Estimates from a network trained on simulations for possibly hypothetical materials

| Formula | Symmetry | Method | Result |
|---|---|---|---|
| Np₂Ag₂SnSb₂S₉ | P3 | ML-HSE | optical permittivity ε_opt 8.2 |
| KBBF (KBe₂(BO₃)F₂) | R3̄c | ML-r²SCAN | optical permittivity ε_opt 2.13 |
| K₆SnGeF₁₄ | P1̄ | ML-HSE | optical permittivity ε_opt 1.93 |
| Np₆MnNi₂O₁₉ | Cmmm | ML-HSE | optical permittivity ε_opt 5.29 |
| Ba6Tm3Nb2AsO18 | P21/c | ML-HSE | optical permittivity ε_opt 4.19 |
| cesium orthotitanate (Cs₄TiO₄) | P2₁/c | ML-HSEsol | optical permittivity ε_opt 3.00 |
| sodium digermanate (Na₂Ge₂O₅) | Cmm2 | ML-r²SCAN | optical permittivity ε_opt 2.65 |
| P₄Ta₂O₁₁ | P1̄ | ML-HSE | optical permittivity ε_opt 3.37 |
| LiCuSnS₃ | Cc | ML-HSE | optical permittivity ε_opt 6.19 |
| CuBe₃AlO₅ | P3m1 | ML-r²SCAN | ε∞ (r2SCAN) 3.98 |
| RhGaS₃ | P4₃22 | ML-HSE | optical permittivity ε_opt 8.5 |
| Ra₃MoO₆ | P1̄ | ML-r²SCAN | optical permittivity ε_opt 4.45 |
| rubidium hexabromouranate(V) (RbUBr₆) | R3̄ | ML-HSE | optical permittivity ε_opt 3.53 |
| Zn₂GeSiN₄ | P2₁ | ML-r²SCAN | optical permittivity ε_opt 5.07 |
| NiMn2SnO6 | P1 | ML-r2SCAN+U and HSE06 | optical permittivity ε_opt 5.53 |
| Cs₂Ag₂PbWO₆ | P1̄ | ML-HSE | optical permittivity ε_opt 3.57 |
| Ag2AlBO4 | Pca21 | ML-HSE06, on the structure from r2SCAN | ε∞ (HSE06) 3.84 |
| KTmGeS₄ | P2₁2₁2₁ | ML-HSE | optical permittivity ε_opt 4.42 |
| Dy3Si2O6Cl5 | C2/m | ML-r2SCANh | optical permittivity ε_opt 2.93 |
| BaCu₄Sn₂PbS₈ | C2/m | ML-r²SCAN | optical permittivity ε_opt 9.4 |
| NaLaTa₂O₇ | P4₁22 | ML-r²SCAN | optical permittivity ε_opt 4.61 |
| K₇TaAs₄ | Pmn2₁ | ML-r2SCAN and r2SCAN+rVV10 | optical permittivity ε_opt 5.29 |
| BaMgGeO₄ | Cm | ML-HSE | optical permittivity ε_opt 2.82 |
| Rb4Re2O9 | C2/c | ML-HSE | optical permittivity ε_opt 2.73 |